Surrogate-model predictions

## orthorhombic Ir2Si (010) on top of tetragonal TiGa3 (112)
ML-r2SCAN+rVV10 results
work of separation: 3.87 J/m²

## monoclinic BiS2 (10-1) on top of trigonal MgBr2 (0001)
ML-r2SCAN+rVV10 results
work of separation: 0.2 J/m²

## Pmn21 Cu2ZnSiS4(010) on Pmn21 Cu2HgSiS4(010)
ML-r2SCAN+rVV10 results
work of separation: 0.71 J/m²

## P63mc GaN(0001)A on P3221 SiO2(10-10)
ML-r2SCAN+rVV10 results
work of separation: 3.52 J/m²

## cubic YZn (100) on top of cubic PdCu3 (100)
ML-r2SCAN+rVV10 results
work of separation: 3.72 J/m²

## orthorhombic perovskite-structured LaInO3 (100)–Re (0001) interface
ML-r2SCAN+rVV10 results
remark: this method failed a lab check: a work of adhesion's change between two substrates
work of separation: 2.14 J/m²

## Cmcm Gd3NbO7(100) on Pnnm CaCl2(010)
ML-r2SCAN+rVV10 results
work of separation: 1.15 J/m²

## Pm-3m MgAg(110) on P21/m V2O5(001)
ML-r2SCAN+rVV10 results
remark: this method failed a lab check: work of separation
work of separation: 2.12 J/m²

## Pb(001) on MgGa2O4(001) (spinel structure)
ML-r2SCAN+rVV10 results
remark: this method failed a lab check: a work of adhesion's change between two substrates
work of separation: 0.44 J/m²

## P21/m Ir4Si5(001) on P4/n SrBr2(100)
ML-r2SCAN+rVV10 results
remark: this method failed a lab check: work of separation
work of separation: 0.65 J/m²

## tetragonal XeF2 (101) on top of cubic CaSe (100)
ML-r2SCAN+rVV10 results
work of separation: 0.64 J/m²

## P63mc BeO(10-10) on P4/nmm NaMgAs(001)
ML-r2SCAN+rVV10 results
work of separation: 0.79 J/m²

## rhombohedral Ni3Se2 (01-12) on top of rhombohedral RbLuSe2 (0001)
ML-r2SCAN+rVV10 results
remark: this method failed a lab check: work of separation
work of separation: 0.42 J/m²

## cubic HfN (100) on top of rhombohedral MoS2 (0001)
ML-r2SCAN+rVV10 results
remark: this method failed a lab check: work of separation
work of separation: 1.24 J/m²

## tetragonal Sn (101) on top of cubic PbSe (100)
ML-r2SCAN+rVV10 results
remark: this method failed a lab check: work of separation
work of separation: 0.65 J/m²

## cubic NdMg2 (111) on top of hexagonal Ta3AlC2 (0001)
ML-r2SCAN+rVV10 results
work of separation: 3.18 J/m²

## hexagonal Sr (0001) on top of cubic Ar (100)
ML-r2SCAN+rVV10 results
remark: this method failed a lab check: work of separation
work of separation: 0.1 J/m²

## cubic NiAl (110) on top of orthorhombic Sr2PdO3 (001)
ML-r2SCAN+rVV10 results
remark: this method failed a lab check: work of separation
work of separation: 1.4 J/m²

## cubic YSe (100) on top of cubic BaSnO3 (110)
ML-r2SCAN+rVV10 results
remark: this method failed a lab check: work of separation
work of separation: 2.56 J/m²

## cubic Ca (100) on top of cubic TiN (100)
ML-r2SCAN+rVV10 results
work of separation: 0.95 J/m²

## orthorhombic TaNi3 (010) on top of tetragonal Cu2HgSiTe4 (001)
ML-r2SCAN+rVV10 results
remark: this method failed a lab check: work of separation
work of separation: 2.85 J/m²

## cubic SrF2 (110) on top of orthorhombic CoAsS (120)
ML-r2SCAN+rVV10 results
work of separation: 0.45 J/m²

## monoclinic Ni5Ge3 (100) on top of cubic Mg2Ge (110)
ML-r2SCAN+rVV10 results
remark: this method failed a lab check: work of separation
work of separation: 2.31 J/m²

## cubic SrMg (100) on top of trigonal Ni2In3 (10-10)
ML-r2SCAN+rVV10 results
work of separation: 2.39 J/m²